Estimates for ideal, clean interfaces

Pm-3m LaB6(111) on P6322 BaAl2O4(0001) / ML-estimated r²SCAN+rVV10 (remark: this method failed a lab check: work of separation) / work of separation W<sub>sep</sub> 1.2 J m⁻²